Machine-learning estimates, not calculations

At the estimated r2SCAN+rVV10 level, the ZrO$_2$(101) [P4$_2$/nmc]/ZnGeN$_2$(100) [Pna2$_1$] interface shows a work of separation of 1.86 J/m2.

At the estimated r2SCAN+rVV10 level, the Mg$_3$NF$_3$(100) [Pm$\bar{3}$m]/Ba$_3$In$_2$O$_6$(001) [I4/mmm] interface shows a work of separation of 2.07 J/m2.

According to estimated r2SCAN+rVV10, the AlP(110) [F$\bar{4}$3m]/Mg$_2$Si(110) [Fm$\bar{3}$m] interface has a work of separation of 1.14 J/m2.

At the estimated r2SCAN+rVV10 level, Cu$_3$Au(111) on top of Sn-terminated SrSnO$_3$(010) (remark: this method failed a lab check: a work of adhesion's change between two substrates) shows a work of separation of 1.46 J/m2.